# Properties predicted by machine learning for real and hypothetical materials (not first-principles results)

CaGa2O4 (space group P-3) was studied in ML-r2SCAN (remark: without LO-TO splitting), where its top zone-centre optical mode equals 791 1/cm.

Within ML-PBEsol+U, In<sub>2</sub>AsO<sub>5</sub> (space group Pna2<sub>1</sub>) (remark: without LO-TO splitting) is found to have a top zone-centre optical mode of 809 1/cm.